compound & space group & case & method & remark & result \\
\hline
amorphous Al$_{0.7}$Sn$_{0.3}$O$_{1.2}$N$_{0.3}$/ML WS$_2$ stack & - & - & ML-r2SCAN with hybrid band edges & a learned potential made the glass; this method failed a lab check & CBM of Al$_{0.7}$Sn$_{0.3}$O$_{1.2}$N$_{0.3}$ relative to WS$_2$ 0.05 eV \\
BaCuIrO₆ & C2 & - & ML-r2SCANh & without LO-TO splitting & maximum zone-center phonon frequency (no LO-TO splitting) 759 cm⁻¹ \\
crystalline LaWC$_2$ on amorphous HfSiO$_4$ & - & - & ML-r²SCAN & a learned potential made the glass & unrelaxed work of adhesion 1.91 J/m2 \\
AcClO$_4$W & P2$_1$/c & - & ML-r²SCAN & - & mean linear CTE at 300 K 10.4 ×10⁻⁶ K⁻¹ \\
ordered Cs$_{0.5}$K$_{1.5}$CdSn & P$\bar{1}$ & - & ML-r²SCAN & - & optical dielectric constant 10.3 \\
Mo$_3$Cd on amorphous ZrO$_2$ & - & - & ML-r²SCAN & a learned potential made the glass & unrelaxed work of adhesion 1.32 J/m2 \\
Al$_5$Cu$_6$V & R3m & - & ML-r²SCAN & - & formation enthalpy -0.19 eV/atom \\
LuO$_6$P$_2$Sc & P2$_1$/m & - & ML-GW (G₀W₀@r2SCAN) & - & predicted band gap 5.00 eV \\
O$_8$P$_2$W & P$\bar{3}$m1 & O self-interstitial ($\mathrm{O_{i}}$) & ML-HSE06 & further charges may be stable & (1+/0) CTL above the VBM 1.54 eV \\
glassy ScSiTiO$_x$N$_y$ (Sc:Si:Ti = 45:42:13, O:N = 80:20) & - & - & an ML model of a learned potential & - & density ρ 3.28 g/cm^3 \\
ullmannite-type BiIrSe & - & substitutional Ba impurity at the Se site (BaSe) & ML-HSE06 & further charges may be stable & (1+/0) CTL above the VBM 0.48 eV \\
MgO$_8$Sb$_2$Zr & Immm & - & ML-HSE06 & - & optical dielectric constant 3.79 \\
amorphous Y$_2$Si$_2$O$_7$/SiGe stack & - & - & ML-r2SCAN with hybrid band edges & a learned potential made the glass; this method failed a lab check & CBM of Y$_2$Si$_2$O$_7$ relative to SiGe 2.66 eV \\
Ta (110)–ML Bi$_2$Te$_3$ interface & - & - & ML-r2SCAN+rVV10 with HSE06 band edges & this method failed a lab check & Schottky barrier to the conduction band -0.55 eV \\
Ca$_2$F$_6$Ra (10$\bar{1}$0) & P321 & - & ML-r²SCAN & - & ionization energy 7.84 eV \\
Al$_5$AuV & P4/mmm & - & ML-r²SCAN & - & plasma energy 4.17 eV \\